Q: What does ML-r²SCAN+U on a learned potential's paths give for V_Sc migration in Sc₂Ti₂O₇ [Fd3̄m, cubic] (ion charge: 3, path: the easiest)?
A: The migration energy ΔEm is 1.77 eV.

Task: estimate the ML model of the study of adsorption in HSE06 (starting from r²SCAN's structures) result for a (001)-oriented surface of Ca₃Al₂O₆ [I4/mmm, tetragonal].
Answer: E_ads(F) from HSE06 1.49 eV

Q: What does ML-r²SCAN+rVV10 give for a-La₀.₈Hf₀.₁₂Bi₀.₀₈O₁.₅₆ (remark: a learned potential made the glass)?
A: The tensile modulus is 80 GPa.

Q: What does ML-r2SCAN give for Au₂TiAl [Pmmn, orthorhombic]?
A: The predicted bandgap energy is 0.00 eV.

Task: estimate the ML-HSE06 result for MgGa₂O₄ [Imma, orthorhombic].
Answer: electronic contribution to the dielectric constant 3.44

Task: estimate the ML-r²SCAN with HSE06 band edges result for a film of RhGa on GaAs (110) (remark: this method failed a lab check).
Answer: ΦBn 0.65 eV

Q: What does ML-HSE06 give for a Rh-for-P substitution in CdZnGe₂P₄ [I4̄, tetragonal] (remark: further charges may be stable)?
A: The trap level Et − Ev (+/0) is 0.33 eV.

Q: What does ML-r²SCAN with hybrid band edges give for the GaN/amorphous Zn₀.₇Ti₀.₃Se₁.₃ interface (remark: a learned potential made the glass; this method failed a lab check)?
A: The conduction-edge offset (barrier for electrons) is 0.89 eV.